Estimates, from a fitted model

For each compound: ML-estimated elastic constant c44 [GPa]; ML-estimated highest zone-center phonon frequency [THz]; ML-estimated atomic volume [Å³]
Mg0.96Fe0.04O2H2 (space group P-3m1), 23.6 117 8.14
CsFeO2, 24.7 21.2 18.61
InFe3, 59 7.72 14.01
Ca0.95Fe0.05O (space group Fm-3m), 75 11.4 13.87
Hf0.78Y0.22O1.909, 83 23.7 12.02
Sn0.97Al0.03, 20.5 5.69 28.2
Sb3.4As0.6, 35.3 5.06 29.0
RbBaF3, 14.0 8.62 22.0